ML-BEEF-vdW, on RPBE's structures gives In₂TaO₅(11-1) surface (C2/c, No. 15) an adsorption energy of H by BEEF-vdW of 0.1 eV.
ML-RPBE gives CrAuIn₃(100) surface (Pm-3m, No. 221) an adsorption energy of C by RPBE of 3.2 eV.